Machine-learning estimates, not calculations

{"compound": "2H-WSe2", "system": "S on Se's site next to interstitial C", "method": "estimated HSE06", "pair binding energy at total charge +1 [eV]": 0.27}
{"compound": "α-Ge", "system": "Bi on Ge's site next to a vacancy of Ge", "method": "ML-estimated HSE06", "binding energy of the pair in charge state -1 [eV]": 1.48}